Surrogate-model predictions

{"compound": "wurtzite GaN", "system": "F on N's site next to a vacancy of N", "method": "ML-predicted HSE06", "remark": "shallow levels aren't counted", "thermodynamic charge transition level (+3/+1) from the valence band [eV]": 1.97}
{"compound": "α-Al2O3", "system": "complex of Na at an Al site and Nb at an Al site", "method": "surrogate HSE06", "remark": "shallow levels aren't counted", "transition level above valence band (-2/-3) [eV]": 7.85}